- W6Pt6Sn3In3Ta2 [P-6m2]: ML-r2SCAN shear modulus 64 GPa
- Sc2Sb5TeAsW [Pmm2]: ML-HSE06 estimated electronic band gap 0.00 eV
- K2BOHF5 [P2]: ML-r2SCAN+rVV10 bulk modulus B0 26.8 GPa
- Al3GaAg9Au5 intermetallic [C2/m]: ML-r2SCAN estimated electronic band gap 0.00 eV
- FeZn3Al6MgY [C2/c]: ML-r2SCAN estimated electronic band gap 0.00 eV
- HfSb on amorphous ZrO2: ML-r2SCAN (remark: a learned potential made the glass) W_sep (unrelaxed) 1.90 J/m2
- thulium mercury telluride Tm4HgTe2 [P-3]: ML-r2SCAN room-temperature resistivity 94 uOhm cm
- cubic CdS(100) on top of tetragonal NaMgAs(001): ML-r2SCAN+rVV10 (remark: this method failed a lab check) work of separation (WoS) 0.83 J/m2
- SnTi4SiC2 [P-6m2]: ML-HSE06 estimated electronic band gap 0.00 eV
- interface of ZnSe with ZnSe, (001) orientation, at the in-plane lattice constant of GaAs0.1875P0.8125: ML-HSE06 + SOC (remark: this method failed a lab check) CBM of the second layer relative to the first layer 0.00 eV
- francium chromium selenide Fr2CrSe2 [Ibam], (001) face, from the bulk band edges: ML-r2SCAN+rVV10 ionization potential (IP) 2.09 eV
- Be2GeON2 [Pmc21], (110) surface, from the bulk band edges: ML-r2SCAN ionization potential (IP) 6.62 eV
- a-Te-S-As-Ge (27 at.% S, 21 at.% As and 6 at.% Ge, balance Te): ML-r2SCAN (remark: a learned potential made the glass) zero-frequency dielectric constant 18.9
- zirconium molybdenum oxide Zr3Mo3O [Fd-3m], (311) face: ML-r2SCAN E_surf 2.34 J/m2
- strontium orthogermanate (Sr2GeO4) [Cmc21], neutral point defect V_{O}, under oxygen-rich conditions: ML-r2SCAN defect formation enthalpy ΔHf 4.60 eV
- aluminum niobium vanadium oxide AlNb4V3O16 [Pmm2]: ML-HSE06 ε∞ 5.29